Estimates, from a fitted model

Table. ML-estimated second-order elastic constant C11 [gigapascals].
CaICl | 41.3
Mg2Zn3S5 | 102
Sc0.57Al0.43N | 386
Mg3Ru | 114
RuSi0.8Ge0.2 | 354
YbSCl | 77
Cu1.7695Ti1.1797Al0.9088Be0.142 | 199
TbSbO4 | 276
Al3Ga2Sb5 | 96
FeInS3 | 100
Pm0.25Dy0.75 | 67
O0.7Se0.3 (P6_3/mmc, #194) | 42.1
Au0.81Sb0.19 | 139
HfP | 330
Dy2Tl3Mo2AsO10 | 128
Cd2Ge | 90